# Properties predicted by machine learning for known or invented materials (not first-principles results)

When rhombohedral Au3KGeS4 (01-12) in R-3c is calculated with ML-DFT (r2SCAN), the E_surf is 0.2 J/m^2.

We ran ML-DFT (PBEsol) on orthorhombic MgMn7Sb8Au8 in Pmmm and found that its incompressibility is 94 GPa.

When monoclinic TaCoO4 in P2_1 (at 300 K) is calculated with ML-r²SCAN+U, the phonon thermal conductivity of the isotopically pure crystal is 12 W/m-K.

When a RbCl (110)/CuInSe2 (101) junction is calculated with ML-r²SCAN+rVV10 (remark: this method failed a lab check), the separation work is 0.4 J/m^2.

When amorphous Sn43Ga30Hf27 oxide is calculated with ML-r²SCAN with HSE06's shift (remark: a learned potential made the glass; this method failed a lab check), the predicted E_Tauc is 3.3 eV.

When amorphous Ga–Ge–Sb–Te–S (10 at.% Ga, 24 at.% Ge, 23 at.% Sb, 31 at.% Te and 12 at.% S) is calculated with ML-r²SCAN+D3 (remark: a learned potential made the glass), the predicted energy gap excluding band tails is 1.1 eV.

When the (211) surface of Er2Ti2O7 in Fd-3m is calculated with ML-RPBE, the ΔE_O (RPBE) is 1.5 eV.

When Zn on Sc's site in Cu2ScGaO4 in P-3m1 is calculated with ML-r²SCAN with HSE06 band edges (remark: further charges may be stable), the (0/−) charge transition level above the VBM is 0.6 eV.

We ran ML-r²SCAN+rVV10 on amorphous Ge–Te–S (22 at.% Ge, 59 at.% Te and 19 at.% S) (remark: a learned potential made the glass) and found that its mass density is 4.9 g cm⁻³.

We ran ML-RPBE on the (010) surface of HoGa4In in Cmmm and found that its ΔE_O (RPBE) is -0.4 eV.

When amorphous Hf67Si21Ta12 oxide is calculated with ML-r²SCAN+rVV10 (remark: a learned potential made the glass), the Young's modulus E is 119 GPa.

We ran ML-DFT (r2SCAN) on PtHfTeSe6 in P1 (at 300 K) and found that its phonon thermal conductivity of the isotopically pure crystal is 3.0 W/m-K.